1. a-SiO₂/a-HfO₂ (oxide layer: 75% Li + 25% U): ML-r2SCAN (remark: a learned potential made the glass; this method failed a lab check; the HfO2 is largely crystalline) threshold shift -0.778 V
2. amorphous SiO2/HfO2 with an oxide layer of 75% Sc and 25% B: ML-r2SCAN (remark: a learned potential made the glass; this method failed a lab check; the HfO2 is largely crystalline) threshold shift -0.127 V
3. a-SiO₂/a-HfO₂ (oxide layer: 75% Li + 25% Nd): ML-r2SCAN (remark: a learned potential made the glass; this method failed a lab check; the HfO2 is largely crystalline) threshold shift -0.797 V
4. a-SiO₂/a-HfO₂ (oxide layer: 75% Sn + 25% In): ML-r2SCAN (remark: a learned potential made the glass; this method failed a lab check; the HfO2 is largely crystalline) threshold shift -0.043 V
5. amorphous SiO2/HfO2 with an oxide layer of 75% Ga and 25% Sn: ML-r2SCAN (remark: a learned potential made the glass; this method failed a lab check; the HfO2 is largely crystalline) threshold shift 0.082 V
6. amorphous SiO2/HfO2 with an oxide layer of 50% Lu and 50% Ga: ML-r2SCAN (remark: a learned potential made the glass; this method failed a lab check; the HfO2 is largely crystalline) threshold shift -0.083 V
7. a-SiO₂/a-HfO₂ (oxide layer: 50% In + 50% Sr): ML-r2SCAN (remark: a learned potential made the glass; this method failed a lab check; the HfO2 is largely crystalline) threshold shift -0.776 V
8. a-SiO₂/a-HfO₂ (oxide layer: 50% Ce + 50% Sn): ML-r2SCAN (remark: a learned potential made the glass; this method failed a lab check; the HfO2 is largely crystalline) threshold shift -0.310 V
9. a-SiO₂/a-HfO₂ (oxide layer: 50% Sr + 50% U): ML-r2SCAN (remark: a learned potential made the glass; this method failed a lab check; the HfO2 is largely crystalline) threshold shift -0.481 V
10. amorphous SiO2/HfO2 with an oxide layer of Cs, at 3.6×10¹⁴ cations/cm²: ML-r2SCAN (remark: a learned potential made the glass; this method failed a lab check; the HfO2 is largely crystalline) threshold shift -2.185 V
11. amorphous SiO2/HfO2 with an oxide layer of U, at 3.6×10¹⁴ cations/cm²: ML-r2SCAN (remark: a learned potential made the glass; this method failed a lab check; the HfO2 is largely crystalline) threshold shift -0.257 V
12. amorphous SiO2/HfO2 with an oxide layer of 75% P and 25% Be: ML-r2SCAN (remark: a learned potential made the glass; this method failed a lab check; the HfO2 is largely crystalline) threshold shift -0.312 V
13. a-SiO₂/a-HfO₂ (oxide layer: 75% Ca + 25% Po): ML-r2SCAN (remark: a learned potential made the glass; this method failed a lab check; the HfO2 is largely crystalline) threshold shift -0.982 V
14. a-SiO₂/a-HfO₂ (oxide layer: 75% Zr + 25% Dy): ML-r2SCAN (remark: a learned potential made the glass; this method failed a lab check; the HfO2 is largely crystalline) threshold shift -0.156 V
15. a-SiO₂/a-HfO₂ (oxide layer: 75% Ta + 25% Pr): ML-r2SCAN (remark: a learned potential made the glass; this method failed a lab check; the HfO2 is largely crystalline) threshold shift -0.241 V
16. a-SiO₂/a-HfO₂ (oxide layer: 75% Ra + 25% Cs): ML-r2SCAN (remark: a learned potential made the glass; this method failed a lab check; the HfO2 is largely crystalline) threshold shift -1.472 V